Estimated by a model fitted to DFT

formula	functional	remark	result
tetragonal YB$_4$(100) on rhombohedral NaYS$_2$(0001)	ML-estimated r2SCAN+rVV10	this method failed a lab check: work of separation	separation work 1.23 J/m²
hexagonal V$_2$AlC(10$\bar{1}$0) on trigonal Sc$_2$C(0001)	ML-estimated r2SCAN+rVV10	-	separation work 2.18 J/m²
B2 VTc(111) on antiperovskite Sr$_3$BiN(100)	ML-estimated r2SCAN+rVV10	this method failed a lab check: work of separation	separation work 2.02 J/m²
hexagonal Co(0001) on orthorhombic PdP$_2$O$_6$(210)	ML-estimated r2SCAN+rVV10	this method failed a lab check: work of separation	separation work 1.37 J/m²
CsCl-type TbZn(110) on orthorhombic PtSi(100)	ML-estimated r2SCAN+rVV10	-	separation work 3.08 J/m²
P63/mmc La(0001) on P-3m1 SnSe2(0001)	ML-estimated r2SCAN+rVV10	this method failed a lab check: work of separation	separation work 3.01 J/m²
hexagonal Hf(10$\bar{1}$1) on CsCl-type ThTe(110)	ML-estimated r2SCAN+rVV10	-	separation work 2.39 J/m²
orthorhombic NiGe(101) on hexagonal Zr$_5$Ge$_3$(0001)	ML-estimated r2SCAN+rVV10	-	separation work 3.56 J/m²
trigonal Mg$_4$Ta$_2$O$_9$(0001) on hexagonal WSe$_2$(0001)	ML-estimated r2SCAN+rVV10	-	separation work 0.46 J/m²
fcc Co(111) on antifluorite Li$_2$O(111)	ML-estimated r2SCAN+rVV10	this method failed a lab check: work of separation	separation work 0.67 J/m²
Fm-3m Co2FeAl(110) on I-4 ZnIn2Se4(100)	ML-estimated r2SCAN+rVV10	this method failed a lab check: work of separation	separation work 1.48 J/m²
CsCl-type PrCd(111) on tetragonal SrTiN$_2$(001)	ML-estimated r2SCAN+rVV10	this method failed a lab check: work of separation	separation work 1.24 J/m²
tetragonal Ta$_3$B$_2$(100) on C15 HfMo$_2$(111)	ML-estimated r2SCAN+rVV10	-	separation work 5.3 J/m²
cubic ScS(100) on orthorhombic NaAlF$_4$(010)	ML-estimated r2SCAN+rVV10	this method failed a lab check: work of separation	separation work 0.26 J/m²
β′-TaRu(101) on hexagonal CrSi$_2$(10$\bar{1}$0)	ML-estimated r2SCAN+rVV10	this method failed a lab check: work of separation	separation work 4.69 J/m²
cubic ThN(111) on cubic C(110)	ML-estimated r2SCAN+rVV10	this method failed a lab check: work of separation	separation work 4.85 J/m²
Fm-3m Al(111) on R-3m Y2C(0001)	ML-estimated r2SCAN+rVV10	-	separation work 2.42 J/m²
cubic MgPd(111) on orthorhombic KO(110)	ML-estimated r2SCAN+rVV10	this method failed a lab check: work of separation	separation work 0.86 J/m²
orthorhombic FeAl$_3$Si$_2$(001) on hexagonal Be(0001)	ML-estimated r2SCAN+rVV10	-	separation work 2.19 J/m²
cubic CoSi$_2$(111) on post-perovskite CaPtO$_3$(010)	ML-estimated r2SCAN+rVV10	this method failed a lab check: work of separation	separation work 1.88 J/m²
orthorhombic Nb$_2$B$_3$(010) on cubic Ba$_3$SnO(110)	ML-estimated r2SCAN+rVV10	-	separation work 1.31 J/m²
TiSi$_2$(111) [Fddd] on tetragonal Nb$_3$Si$_2$(100)	ML-estimated r2SCAN+rVV10	-	separation work 3.56 J/m²
hexagonal HfB$_2$(10$\bar{1}$1) on antifluorite Na$_2$O(110)	ML-estimated r2SCAN+rVV10	this method failed a lab check: work of separation	separation work 1.55 J/m²
cubic MgAl$_2$O$_4$(110) on monoclinic LaTaO$_4$(100)	ML-estimated r2SCAN+rVV10	-	separation work 1.51 J/m²
bcc K(100) on orthorhombic LaGaO$_3$(001)	ML-estimated r2SCAN+rVV10	this method failed a lab check: work of separation	separation work 0.54 J/m²
LaGaO$_3$(010)–W(110) interface	ML-estimated r2SCAN+rVV10	this method failed a lab check: a work of adhesion's change between two substrates	ideal work of separation (W$_{sep}$) 2.88 J/m²
LaInO$_3$(100)–Pb(001) interface	ML-estimated r2SCAN+rVV10	this method failed a lab check: a work of adhesion's change between two substrates	ideal work of separation (W$_{sep}$) 0.64 J/m²
fcc Al(100) on orthorhombic PtGe$_2$(010)	ML-estimated r2SCAN+rVV10	-	separation work 2.28 J/m²
P63/mcm Ti5Si3(10-10) on C2/c LiTa3O8(110)	ML-estimated r2SCAN+rVV10	this method failed a lab check: work of separation	separation work 2.62 J/m²
orthorhombic SrRuO$_3$(010) on tetragonal SnO(001)	ML-estimated r2SCAN+rVV10	this method failed a lab check: work of separation	separation work 1.21 J/m²
cubic PbSe(110) on cubic ZrO$_2$(110)	ML-estimated r2SCAN+rVV10	-	separation work 0.78 J/m²
Zr(0001) on V2C(110) (ζ-Fe2N structure)	ML-estimated r2SCAN+rVV10	this method has passed no lab check, and failed one on pairs that react	ideal work of separation (W$_{sep}$) 4.31 J/m²